Compound, Theory, Remark, Interface separation energy [J m-2]
Fm-3m TiN(100) on Fddd Ag2SO4(001), ML-r²SCAN+rVV10, this method failed a lab check, 1.36
Ti5Si3(10-10) with a Si3Ge(112) [diamond structure (110)] overlayer, ML-r²SCAN+rVV10, this method failed a lab check, 3.62
"I41/amd Mo2N(101) on P3221 SiO2(10-11), fit 2", ML-r²SCAN+rVV10, this method failed a lab check, 2.96
CaMg2Sb2(0001) with a Li(111) overlayer, ML-r²SCAN+rVV10, this method failed a lab check, 1.00
Ca4As2O(001) with a Pt3Si(11-1) overlayer, ML-r²SCAN+rVV10, this method failed a lab check, 1.77
P63/mmc BN(0001) on R-3c Al2O3(0001), ML-r²SCAN+rVV10, this method failed a lab check, 0.51
"R-3c Ni3C(11-23) on P63/mmc Nb2GaC(0001), fit 2", ML-r²SCAN+rVV10, this method failed a lab check, 5.31
TiSb2(101) with a K2PdCl4(001) overlayer, ML-r²SCAN+rVV10, this method failed a lab check, 0.30
Cr3Si(100) with a Pt(100) overlayer, ML-r²SCAN+rVV10, this method failed a lab check, 5.51
CuGaS2(110) with a ZrSiSe(001) overlayer, ML-r²SCAN+rVV10, this method failed a lab check, 0.27
Cd2GeAs4(001) with an Ag2BaSnSe4(010) overlayer, ML-r²SCAN+rVV10, this method failed a lab check, 0.52
CuInS2(110) with an Os(0001) overlayer, ML-r²SCAN+rVV10, this method failed a lab check, 2.26
Pm-3m VIr3(100) on P42/n Zr3Ge(100), ML-r²SCAN+rVV10, this method failed a lab check, 5.18
P21 HfZrO4(001) [ferroelectric hafnia (100)] on F-43m TmNiSb(110), ML-r²SCAN+rVV10, this method failed a lab check, 1.71
TeO3(11-20) with a Cu3Ge(100) overlayer, ML-r²SCAN+rVV10, this method failed a lab check, 2.48
AlGaN2(110) [wurtzite (10-10)] with a BeTe(110) overlayer, ML-r²SCAN+rVV10, this method failed a lab check, 1.11
Pnma NiSi(111) on Pnma TiB(101), ML-r²SCAN+rVV10, this method failed a lab check, 4.68
ZrS2(0001) with a Pd(110) overlayer, ML-r²SCAN+rVV10, this method failed a lab check, 1.61
WSe2(0001) with a Mo(110) overlayer, ML-r²SCAN+rVV10, this method failed a lab check, 1.25
Mg2PN3(100) with a HoTl(110) overlayer, ML-r²SCAN+rVV10, this method failed a lab check, 1.39
hexagonal CdSe(10-10) with a Ni3Sn4(100) overlayer, ML-r²SCAN+rVV10, this method failed a lab check, 1.35
SrMnO3(100) with a t-HfO2(100) overlayer, ML-r²SCAN+rVV10, this method failed a lab check, 2.24
Cu(110) with a Ti4O5(101) overlayer, ML-r²SCAN+rVV10, this method failed a lab check, 3.13
BiNbO4(100) with a hexagonal C(0001) overlayer, ML-r²SCAN+rVV10, this method failed a lab check, 0.28